Machine-learning estimates, not calculations

surrogate HSE06 hybrid DFT gives the C–Na complex (C_N–Na_Ga) in GaN (remark: shallow levels aren't counted) a (3+/+) charge transition level above the VBM of 1.07 eV.
ML-estimated HSE06 hybrid DFT gives the Ca–Re complex (Ca_W–Re_W) in 2H-WSe2 (remark: shallow levels aren't counted) a (2-/3-) charge transition level above the VBM of 1.44 eV.